Neural-network predictions for real and hypothetical materials (not simulated directly).

1. Rb3ScF6 (rubidium hexafluoroscandate) [Fm-3m, cubic], substitutional Sr impurity at the Rb site: ML-DD-RSH-CAM (remark: further charges may be stable) (+/0) CTL above the VBM 9.0 eV
2. GeC (germanium carbide) [R3m, rhombohedral], C vacancy: ML-DD-RSH-CAM (remark: further charges may be stable) (+/0) CTL above the VBM 1.5 eV
3. SnReF6 [Fm-3m, cubic], Re vacancy: ML-HSE06 (remark: further charges may be stable) (+/0) CTL above the VBM 0.6 eV
4. La3CuSnSe7 [P63, hexagonal], substitutional In impurity at the Cu site: ML-HSE06 (remark: further charges may be stable) (+/0) CTL above the VBM 1.6 eV
5. BaTiO3 [R3m], F on O's site: ML-r2SCAN with HSE06 band edges (remark: further charges may be stable) (+/0) CTL above the VBM 3.5 eV
6. La3Mo4O16F [P-1, triclinic], H interstitial: ML-HSE06 (remark: further charges may be stable) (+/0) CTL above the VBM 3.9 eV
7. PoS2 [Fdd2], S vacancy: ML-r2SCAN with HSE06 band edges (remark: further charges may be stable) (+/0) CTL above the VBM 1.1 eV
8. Cu2InDyS4 [I-42m, tetragonal], substitutional Br impurity at the S site: ML-HSE06 (remark: further charges may be stable; 4f levels left out) (+/0) CTL above the VBM 1.7 eV
9. Pt2SiS6 [C2/m], interstitial Pt: ML-HSE06 (remark: further charges may be stable) (+/0) CTL above the VBM 1.1 eV
10. Zn2V2O7 (zinc pyrovanadate) [C2/c, monoclinic], substitutional F impurity at the O site: ML-HSE06 (remark: further charges may be stable) (+/0) CTL above the VBM 2.3 eV
11. YLa3O6 [Ia-3, cubic], O vacancy: ML-r2SCAN with HSE06 band edges (remark: further charges may be stable) (+/0) CTL above the VBM 4.0 eV
12. V2O5 (vanadium(V) oxide) [Pmmn, orthorhombic], substitutional Si impurity at the vanadium site: ML-r2SCAN+rVV10 with HSE06 band edges (remark: further charges may be stable) (+/0) CTL above the VBM 1.6 eV
13. ordered In0.25Al0.75N [Pmn21, orthorhombic], Al self-interstitial: ML-r2SCAN with HSE06 band edges (remark: further charges may be stable) (+/0) CTL above the VBM 3.7 eV
14. K3In2Ge6Sb11 [P63/m, hexagonal], Ge antisite on the Sb site: ML-r2SCAN with HSE06 band edges (remark: further charges may be stable) (+/0) CTL above the VBM 0.0 eV
15. Li3TaO4 (lithium orthotantalate) [C2/c, monoclinic], O vacancy: ML-DD-RSH-CAM (remark: further charges may be stable) (+/0) CTL above the VBM 5.7 eV
16. Li2AlInHg4Te8 [I-42m], Al on Hg's site: ML-HSE06 (remark: further charges may be stable) (+/0) CTL above the VBM 1.2 eV
17. Cs2PtF6 (cesium hexafluoroplatinate(IV)) [Fm-3m, cubic], H interstitial: ML-r2SCAN+rVV10 with HSE06 band edges (remark: further charges may be stable) (+/0) CTL above the VBM 2.5 eV
18. LaZnPO [P4/nmm, tetragonal], substitutional S impurity at the P site: ML-HSE06 (remark: further charges may be stable) (+/0) CTL above the VBM 1.4 eV
19. Ba3La7Ag3Te9S6 [P21/m], La on Ba's site: ML-r2SCAN+rVV10 with HSE06 band edges (remark: further charges may be stable) (+/0) CTL above the VBM 1.3 eV
20. ordered Zn0.5Hg0.5SbAsS6 [C2/m, monoclinic], As vacancy: ML-r2SCAN with HSE06 band edges (remark: further charges may be stable) (+/0) CTL above the VBM 1.0 eV
21. BaWTeO5F2 [P21/c, monoclinic], substitutional Pr impurity at the Ba site: ML-r2SCAN with HSE06 band edges (remark: further charges may be stable; 4f levels left out) (+/0) CTL above the VBM 3.4 eV
22. HoTaO4 [C2/c], Zr on Ho's site: ML-r2SCAN with HSE06 band edges (remark: further charges may be stable; 4f levels left out) (+/0) CTL above the VBM 4.8 eV
23. Au2(SeO3)2(SeO4) [Cmc21, orthorhombic], H interstitial: ML-HSE06 (remark: further charges may be stable) (+/0) CTL above the VBM 2.3 eV
24. Cu2CdSiTeSe3 [Cm, monoclinic], substitutional Tb impurity at the Cd site: ML-r2SCAN with HSE06 band edges (remark: further charges may be stable; 4f levels left out) (+/0) CTL above the VBM 1.3 eV
25. K2UO4 (potassium uranate) [I4/mmm, tetragonal], substitutional Ba impurity at the K site: ML-r2SCAN with HSE06 band edges (remark: further charges may be stable) (+/0) CTL above the VBM 2.9 eV
26. YPdScSe3 [Cmcm], F on Se's site: ML-HSE06 (remark: further charges may be stable) (+/0) CTL above the VBM 0.9 eV
27. Au2O(TeO3)2 [Pba2, orthorhombic], substitutional C impurity at the O site: ML-r2SCAN+rVV10 with HSE06 band edges (remark: further charges may be stable) (+/0) CTL above the VBM 1.3 eV
28. Al2O3 (aluminum oxide) [Pbcn, orthorhombic], substitutional Ti impurity at the Al site: ML-HSE06 (remark: further charges may be stable) (+/0) CTL above the VBM 3.9 eV
29. RbTlCO3 [C2/m, monoclinic], Rb self-interstitial: ML-r2SCAN with HSE06 band edges (remark: further charges may be stable) (+/0) CTL above the VBM 3.5 eV
30. Mg2GeS4 [I-4], interstitial Ge: ML-r2SCAN with HSE06 band edges (remark: further charges may be stable) (+/0) CTL above the VBM 2.1 eV
31. CuScS2 [P3m1, trigonal], substitutional Cr impurity at the Cu site: ML-HSE06 (remark: further charges may be stable) (+/0) CTL above the VBM 0.9 eV
32. RbDyO2 [R-3m, rhombohedral], substitutional Sc impurity at the Dy site: ML-r2SCAN with HSE06 band edges (remark: further charges may be stable; 4f levels left out) (+/0) CTL above the VBM 0.7 eV